Task: estimate the ML-HSE06 + SOC result for the In0.5Ga0.5As/GaAs heterojunction, strained to GaAs (001) (remark: this method failed a lab check).
Answer: conduction band discontinuity ΔEc (positive if higher in GaAs) 0.4 eV

Task: estimate the ML-HSE06 + SOC result for the In0.875Ga0.125As0.875Sb0.125/InP0.8125Sb0.1875 heterojunction, strained to In0.875Ga0.125As (110) (remark: this method failed a lab check).
Answer: conduction band discontinuity ΔEc (positive if higher in InP0.8125Sb0.1875) 0.3 eV

Q: What does ML-HSE06 + SOC give for the ZnS/Si0.53125Ge0.46875 heterojunction, strained to Si0.25Ge0.75 (001) (remark: this method failed a lab check)?
A: The conduction band discontinuity ΔEc (positive if higher in Si0.53125Ge0.46875) is -0.2 eV.

Task: estimate the ML-HSE06 + SOC result for the AlAs/In0.5625Al0.4375As heterojunction, strained to GaSb (110) (remark: this method failed a lab check).
Answer: conduction band discontinuity ΔEc (positive if higher in In0.5625Al0.4375As) -0.3 eV

Task: estimate the ML-HSE06 + SOC result for In0.5625Al0.4375As/AlAs0.4375P0.5625 on InP(001) (remark: this method failed a lab check).
Answer: conduction band discontinuity ΔEc (positive if higher in AlAs0.4375P0.5625) -0.1 eV

Q: What does ML-HSE06 + SOC give for the In0.625Al0.375As/Al0.1875Ga0.8125As0.5625Sb0.4375 heterojunction, strained to In0.5Ga0.5As (001) (remark: this method failed a lab check)?
A: The conduction band discontinuity ΔEc (positive if higher in Al0.1875Ga0.8125As0.5625Sb0.4375) is 0.3 eV.

Task: estimate the ML-HSE06 + SOC result for the In0.5Al0.0625Ga0.4375As/In0.5Ga0.5As heterojunction, strained to AlAs0.99Sb0.01 (110) (remark: this method failed a lab check).
Answer: conduction band discontinuity ΔEc (positive if higher in In0.5Ga0.5As) -0.1 eV

Task: estimate the ML-HSE06 + SOC result for In0.375Ga0.625As/In0.5Al0.5P on InP(001) (remark: this method failed a lab check).
Answer: conduction band discontinuity ΔEc (positive if higher in In0.5Al0.5P) 0.6 eV

Q: What does ML-HSE06 + SOC give for Si0.75Ge0.15625Sn0.09375/MgS on Si0.34375Ge0.65625(001) (remark: this method failed a lab check)?
A: The conduction band discontinuity ΔEc (positive if higher in MgS) is 0.6 eV.

Q: What does ML-HSE06 + SOC give for the Al0.6875Ga0.3125P0.625Sb0.375/Hg0.6875Cd0.3125S heterojunction, strained to ZnTe (110) (remark: this method failed a lab check)?
A: The conduction band discontinuity ΔEc (positive if higher in Hg0.6875Cd0.3125S) is -1.1 eV.

Task: estimate the ML-HSE06 + SOC result for InAs0.75P0.25/AlAs0.3125Sb0.6875 on In0.75Ga0.25As(110) (remark: this method failed a lab check).
Answer: conduction band discontinuity ΔEc (positive if higher in AlAs0.3125Sb0.6875) 1.0 eV

Task: estimate the ML-HSE06 + SOC result for the Si0.75Ge0.25/Si0.96875Sn0.03125 heterojunction, strained to Ge (110) (remark: this method failed a lab check).
Answer: conduction band discontinuity ΔEc (positive if higher in Si0.96875Sn0.03125) -0.1 eV